Estimated by a model fitted to DFT

Crystal	Theory	Work of separation (WoS) [J/m²]
I4/mmm MoSi2(001) on Fm-3m Co2FeAl(100)	ML-predicted r²SCAN+rVV10	4.61